According to ML-r²SCAN, cubic HfPdBi intermetallic (space group F-43m) has a crystal binding energy relative to isolated atoms of 4.53 eV/atom.

At the ML-r²SCAN level, trigonal KPd14Ca3 intermetallic (space group P-3m1) shows a crystal binding energy relative to isolated atoms of 3.96 eV/atom.

At the ML-r²SCAN level, orthorhombic MgTh2N3 (magnesium thorium nitride) (space group Immm) shows a crystal binding energy relative to isolated atoms of 6.25 eV/atom.

At the ML-r²SCAN level, monoclinic Ru6IrPd intermetallic (space group C2/m) shows a crystal binding energy relative to isolated atoms of 6.03 eV/atom.

According to ML-r²SCAN, AgZn19Ge20N40 (space group P1) has a crystal binding energy relative to isolated atoms of 3.98 eV/atom.

According to ML-r2SCAN+rVV10, Pt(OH)F (space group R3m) has a crystal binding energy relative to isolated atoms of 3.97 eV/atom.

At the ML-r²SCAN level, rhombohedral Cd16PdTi15O48 (cadmium palladium titanium oxide) (space group R3) shows a crystal binding energy relative to isolated atoms of 5.26 eV/atom.

At the ML-r²SCAN level, AgCd2AlS4 (space group P-62c) shows a crystal binding energy relative to isolated atoms of 3.37 eV/atom.

According to ML-r2SCAN+rVV10, monoclinic Sn2MoO4 (tin molybdenum oxide) (space group P2_1/c) has a crystal binding energy relative to isolated atoms of 5.14 eV/atom.

At the ML-r²SCAN level, tetragonal Mn2Si5Sn10Ir (space group P4/mmm) shows a crystal binding energy relative to isolated atoms of 3.71 eV/atom.

At the ML-r²SCAN level, orthorhombic ZrNiSi2 (zirconium nickel silicide) (space group Immm) shows a crystal binding energy relative to isolated atoms of 5.67 eV/atom.

At the ML-r²SCAN level, tetragonal TaVWMo intermetallic (space group P4mm) shows a crystal binding energy relative to isolated atoms of 6.67 eV/atom.